Neural-network predictions.

monolayer TiS3 on Rh(110) / ML-r2SCAN+rVV10 with HSE06 band edges (remark: this method failed a lab check) / electron Schottky barrier 0.24 eV
Sr3Mo on amorphous HfSiO4 / ML-r²SCAN (remark: a learned potential made the glass) / unrelaxed Wad 2.67 J/m^2
tetragonal CdGeAs2 (space group I-42d, no. 122), vacancy on the As sublattice / ML-DD-RSH-CAM (remark: further charges may be stable) / trap level Et − Ev (0/1−) 0.22 eV
orthorhombic Li4Hf2Br3Cl9 (space group C222_1, no. 20) / ML-r2SCAN+rVV10 / compression modulus 19.1 GPa
Ca2TiSe4 (space group Fd-3m) / ML-r²SCAN / ΔEf -1.74 eV/atom
hexagonal Mn (space group P6_3/mmc, no. 194), dilute Pd solute / ML-r²SCAN / dissolution energy from the elemental solute -0.68 eV
film of Fm-3m PbS (110) on I-42d CuGaS2 (110), lattice match 2 / ML-r2SCAN+rVV10 (remark: this method failed a lab check) / W_sep 0.58 J/m^2
film of Im-3m Nb (110) on R-3 HgSbF6 (01-12) / ML-r2SCAN+rVV10 (remark: this method failed a lab check) / W_sep 4.25 J/m^2
Ti4SiC3 (space group R-3m) / ML-r2SCAN+rVV10 / compression modulus 209 GPa
Ta14V2Cr7Re7Ir3Pt (space group I4/mmm) / ML-GGA-PBEsol / electrical resistivity at 300 K 16.6 uOhm cm
orthorhombic Pd6CuAl2 (space group Fmmm, no. 69), (111) slab / ML-GGA-PBEsol / workfunction 4.71 eV
Ba0.5Sr0.5Hf0.75Ti0.25O3/LaScO3 heterojunction, pseudomorphic on KNb0.5Sb0.5O3(001) / an ML model of a dielectric-dependent hybrid+SOC (remark: this method failed a lab check) / valence band offset Ev(Ba0.5Sr0.5Hf0.75Ti0.25O3) − Ev(LaScO3) -0.26 eV
InGaAs (68.75% In)/In0.3125Ga0.6875As0.5P0.5 heterojunction, pseudomorphic on GaAs0.625Sb0.375(110) / ML-HSE06+SOC (remark: this method failed a lab check) / conduction band offset Ec(In0.3125Ga0.6875As0.5P0.5) − Ec(In0.6875Ga0.3125As) 0.22 eV
orthorhombic LaAg5Cd7 (space group Imm2, no. 44), (011) slab / ML-r²SCAN / workfunction 3.91 eV
RbSnBi (space group C2221) / ML-r2SCAN+rVV10 / effective hole mass 0.59 mₑ
Ba6MgIn2 (space group C2/m) / ML-r²SCAN / Drude plasma energy ħΩ_p 1.63 eV